# Properties predicted by machine learning for real and hypothetical materials (not simulated directly)

With ML-DFT (PBEsol), we obtain for a neutral indium-site vacancy (V_In) in DyInPt2 (Fm-3m) (In-rich limit) an E<sub>f</sub> of 2.22 eV. Calculations on a neutral Hf vacancy in GaHf4Se8 (R-3m) (Hf-rich) with ML-r2SCAN meta-GGA yield an E<sub>f</sub> of 2.67 eV. With ML-r2SCAN meta-GGA, we obtain for a neutral Si-site vacancy in SiIn (Pm-3m) (Si-rich limit) an E<sub>f</sub> of -0.62 eV. With ML-r2SCAN+rVV10, we obtain for a neutral Te-site vacancy in KNaNb<sub>2</sub>Te<sub>4</sub> (P-3m1) (Te-rich limit) an E<sub>f</sub> of 3.33 eV. With ML-r2SCAN meta-GGA, we obtain for a neutral O-site vacancy in K<sub>3</sub>ScSi<sub>2</sub>O<sub>7</sub> (P6<sub>3</sub>/mmc) (O-rich limit) an E<sub>f</sub> of 6.18 eV. Calculations on a neutral Pt-site vacancy in Pt<sub>6</sub>AlSn (P4/mmm) (Pt-rich limit) with ML-r2SCAN meta-GGA yield an E<sub>f</sub> of 1.01 eV. Calculations on a neutral Ba-site vacancy in BaGe<sub>2</sub> (I4<sub>1</sub>/amd) (Ba-rich limit) with ML-r2SCAN meta-GGA yield an E<sub>f</sub> of 3.29 eV. With ML-r2SCAN meta-GGA, we obtain for a neutral Ga vacancy in LaPd2Ga (Pnma) (Ga-rich) an E<sub>f</sub> of 1.93 eV. Calculations on a neutral single vacancy in Mn (Im-3m) (Mn-rich limit) with ML-r2SCAN meta-GGA yield an E<sub>f</sub> of 1.54 eV. With ML-r2SCAN+rVV10, we obtain for a neutral Ni-site vacancy in Cu<sub>2</sub>SiNi<sub>2</sub>P<sub>9</sub> (P4/mmm) (Ni-rich limit) an E<sub>f</sub> of 2.39 eV. With ML-r2SCAN meta-GGA, we obtain for a neutral Ag vacancy in Tl2AgAuHfSe4 (C2) (Ag-rich) an E<sub>f</sub> of 0.70 eV. With ML-r2SCAN meta-GGA, we obtain for a neutral O-site vacancy in K<sub>2</sub>PtO<sub>2</sub> (I4/mmm) (O-rich limit) an E<sub>f</sub> of 3.43 eV. With ML-r2SCAN meta-GGA, we obtain for a neutral Ni vacancy in Th2NiSi3 (Fmmm) (Ni-rich) an E<sub>f</sub> of 1.72 eV. With ML-r2SCAN meta-GGA, we obtain for a neutral Ti-site vacancy in PbTi<sub>2</sub>O<sub>6</sub> (C2/m) (Ti-rich limit) an E<sub>f</sub> of 13.40 eV. Calculations on a neutral C-site vacancy in WC (P-6m2) (C-rich limit) with ML-r2SCAN meta-GGA yield an E<sub>f</sub> of 2.88 eV. Calculations on a neutral Zn-site vacancy in Fe<sub>6</sub>Ni<sub>5</sub>Zn (Cmmm) (Zn-rich limit) with ML-r2SCAN meta-GGA yield an E<sub>f</sub> of 1.90 eV.